Machine-learning estimates, not calculations

We ran estimated r2SCAN+rVV10 on tetragonal Ti4O5 (101)/α-W (110) and found that its work per unit area to separate the interface into two free surfaces is 4.14 J m⁻².

When Cmcm ScGe2(010) on P4/nmm BaHCl(001) is calculated with estimated r2SCAN+rVV10 (remark: this method failed a lab check: work of separation), the work per unit area to separate the interface into two free surfaces is 0.43 J m⁻².

When bcc Li (100)/trigonal Sm2O2Se (01-11) is calculated with estimated r2SCAN+rVV10 (remark: this method failed a lab check: work of separation), the work per unit area to separate the interface into two free surfaces is 1.38 J m⁻².

We ran estimated r2SCAN+rVV10 on C15 NdMg2 (111)/rhombohedral PdCoO2 (0001) and found that its work per unit area to separate the interface into two free surfaces is 4.99 J m⁻².

When Pm-3m BaMoO3(100) on P4/mmm TiAl(101) is calculated with estimated r2SCAN+rVV10, the work per unit area to separate the interface into two free surfaces is 2.94 J m⁻².

When the CoAl (110)/B-ended MoB2 (0001) interface is calculated with estimated r2SCAN+rVV10 (remark: this method has passed no lab check, and failed one on pairs that react), the reversible work per unit area to separate the interface into two free surfaces is 3.82 J m⁻².

We ran estimated r2SCAN+rVV10 on Sb(0001) on B-ended TiB2(0001) (aluminium diboride structure) (remark: this method has passed no lab check, and failed one on pairs that react) and found that its reversible work per unit area to separate the interface into two free surfaces is 1.4 J m⁻².

We ran estimated r2SCAN+rVV10 on L12 CuAu3 (100)/rhombohedral Pd20Te7 (01-12) and found that its work per unit area to separate the interface into two free surfaces is 2.44 J m⁻².